A machine-learned model estimated all of the following values to approximate the stated functional; they are not calculations or measurements. Some random noise has been added.

Turning to an interface between Rh<sub>2</sub>Ge and Si(100) containing the Cl_i defect (remark: an idealized interface), the ML-estimated r²SCAN minimum segregation energy (interface minus semiconductor interior, at the most favourable site) amounts to -3.7 eV.
For the binding energy E_b for neutral defects (energy cost of separating the pair) of a vacancy of Sn next to W on Sn's site in rutile SnO2 (P42/mnm), ML-estimated HSE06 yields 2.9 eV.
If ML-estimated HSE06 is used for substitutional As next to substitutional Te (As<sub>Si</sub>–Te<sub>Si</sub>) in diamond cubic Si, the resulting E<sub>bind</sub> (neutral pair from neutral constituents, isolated defects minus complex) is about 0.5 eV.
Entry for S at an interstitial site in the interfacial region of CoSi<sub>2</sub>/Ge(111) (remark: an idealized interface): ML-estimated r²SCAN segregation energy per atom (most stable interface position minus a position inside the semiconductor) = about -0.74 eV.
